Surrogate-model predictions

## beta-Ga2O3 (C2/m), vacancy of O next to interstitial vanadium (V, which isn't a vacancy)
ML-HSE results
remark: shallow levels aren't counted
transition level above valence band (+2/+1): 3.04 eV

## tetragonal SrTiO3 (I4/mcm), Na on Sr's site next to interstitial Co
estimated HSE results
remark: shallow levels aren't counted
transition level above valence band (+2/+1): 1.01 eV

## MgO, defect pair of nitrogen at the oxygen position and lithium at the magnesium position (N_O–Li_Mg)
surrogate HSE results
remark: shallow levels aren't counted
transition level above valence band (+2/0): 1.08 eV

## monoclinic HfO2 (P21/c), F on O's site next to interstitial Co
surrogate HSE results
remark: shallow levels aren't counted
transition level above valence band (+3/+2): 2.48 eV

## alpha-Al2O3 (R-3c), Nb on Al's site next to Sn on Al's site
ML-HSE results
remark: shallow levels aren't counted
transition level above valence band (-2/-3): 7.81 eV

## diamond cubic Si (Fd-3m), Be on Si's site next to interstitial O
ML-predicted HSE results
remark: shallow levels aren't counted
transition level above valence band (0/-1): 0.19 eV

## Ge, defect pair of a substitutional zinc impurity and a substitutional zinc impurity (Zn_Ge–Zn_Ge)
surrogate HSE results
remark: shallow levels aren't counted
transition level above valence band (-1/-2): 0.15 eV

## zinc-blende SiGe (F4̄3m), defect pair of sodium at the germanium position and nitrogen at the germanium position (Na_Ge–N_Ge), ordered alloy
surrogate HSE results
remark: shallow levels aren't counted
transition level above valence band (-1/-2): 0.93 eV

## ZrHfO₄ (Pc), defect pair of indium at the zirconium position and carbon at the oxygen position (In_Zr–C_O), ordered alloy
ML-predicted HSE results
remark: shallow levels aren't counted
transition level above valence band (-1/-3): 3.32 eV

## β-Si3N4 (P63/m), Sn on Si's site next to interstitial Si
ML-HSE results
remark: shallow levels aren't counted
transition level above valence band (-2/-4): 5.69 eV

## wurtzite GaN (P63mc), Nb on Ga's site next to interstitial Li
ML-estimated HSE results
remark: shallow levels aren't counted
transition level above valence band (+2/+1): 2.13 eV

## α-quartz SiO₂ (P3₂21), defect pair of rhenium at the silicon position and fluorine at the oxygen position (Re_Si–F_O)
ML-HSE results
remark: shallow levels aren't counted
transition level above valence band (+3/+2): 0.96 eV

## 2H-WSe₂ (P6₃/mmc), defect pair of the iron interstitial and sulfur at the selenium position (Feᵢ–S_Se)
ML-predicted HSE results
remark: shallow levels aren't counted
transition level above valence band (+2/+1): 0.45 eV

## Si₂N₂O (Cmc2₁), defect pair of calcium at the silicon position and beryllium at the silicon position (Ca_Si–Be_Si)
ML-estimated HSE results
remark: shallow levels aren't counted
transition level above valence band (+1/0): 0.6 eV

## wurtzite AlN (P63mc), Ag on Al's site next to Sn on Al's site
surrogate HSE results
remark: shallow levels aren't counted
transition level above valence band (-1/-3): 5.31 eV

## ZnO, defect pair of the zinc self-interstitial and zirconium at the zinc position (Znᵢ–Zr_Zn)
estimated HSE results
remark: shallow levels aren't counted
transition level above valence band (+4/+2): 1.97 eV

## CuAu-type GaInAs₂, defect pair of the nitrogen interstitial and gallium on the indium site (Nᵢ–Ga_In), ordered alloy
ML-HSE results
remark: shallow levels aren't counted
transition level above valence band (+1/0): 0.28 eV

## cubic diamond (C), defect pair of a substitutional sulfur impurity and a substitutional fluorine impurity (S_C–F_C)
ML-predicted HSE results
remark: shallow levels aren't counted
transition level above valence band (-1/-2): 4.93 eV

## alpha-quartz GeO₂, defect pair of the fluorine interstitial and the cobalt interstitial (Fᵢ–Coᵢ)
ML-estimated HSE results
remark: shallow levels aren't counted
transition level above valence band (+2/+1): 0.35 eV

## zinc-blende InP (F-43m), Sn on In's site next to Te on P's site
ML-HSE results
remark: shallow levels aren't counted
transition level above valence band (+2/0): 1.32 eV

## rutile SnO₂ (P4₂/mnm), defect pair of indium at the tin position and indium at the tin position (In_Sn–In_Sn)
ML-predicted HSE results
remark: shallow levels aren't counted
transition level above valence band (+1/0): 0.13 eV

## 4H-SiC, defect pair of aluminum at the silicon position and aluminum at the silicon position (Al_Si–Al_Si)
ML-estimated HSE results
remark: shallow levels aren't counted
transition level above valence band (0/-1): 0.25 eV

## zinc-blende GaAs (F-43m), Fe on Ga's site next to N on As's site
surrogate HSE results
remark: shallow levels aren't counted
transition level above valence band (0/-1): 0.37 eV

## C-type Y2O3, manganese at the yttrium position next to interstitial cobalt
ML-HSE results
remark: shallow levels aren't counted
transition level above valence band (-2/-3): 5.64 eV

## monoclinic ZrO₂ (P2₁/c), defect pair of the lithium interstitial and the hydrogen interstitial (Liᵢ–Hᵢ)
estimated HSE results
remark: shallow levels aren't counted
transition level above valence band (+2/0): 3.71 eV

## HfSiO₄ (I4₁/amd), defect pair of silicon on the hafnium site and gallium at the hafnium position (Si_Hf–Ga_Hf)
estimated HSE results
remark: shallow levels aren't counted
transition level above valence band (-3/-5): 7.14 eV

## α-BeO, defect pair of the carbon interstitial and fluorine at the oxygen position (Cᵢ–F_O)
ML-HSE results
remark: shallow levels aren't counted
transition level above valence band (+2/+1): 3.23 eV

## bixbyite In₂O₃, defect pair of manganese at the indium position and gallium at the indium position (Mn_In–Ga_In)
ML-estimated HSE results
remark: shallow levels aren't counted
transition level above valence band (+2/+1): 0.55 eV

## ZnGaInO₄ (P2/m), defect pair of a vacancy on the indium sublattice and sodium at the gallium position (V_In–Na_Ga), ordered alloy
ML-estimated HSE results
remark: shallow levels aren't counted
transition level above valence band (0/-1): 1.14 eV

## GaP, defect pair of rhenium at the gallium position and aluminum at the gallium position (Re_Ga–Al_Ga)
ML-estimated HSE results
remark: shallow levels aren't counted
transition level above valence band (0/-1): 1.88 eV

## h-BN (P63/mmc), vacancy of B next to interstitial vanadium (V, which isn't a vacancy)
estimated HSE results
remark: shallow levels aren't counted
transition level above valence band (0/-1): 3.26 eV

## ZrSiO₄ (I4₁/amd), defect pair of magnesium at the silicon position and aluminum at the silicon position (Mg_Si–Al_Si)
ML-predicted HSE results
remark: shallow levels aren't counted
transition level above valence band (+1/0): 0.63 eV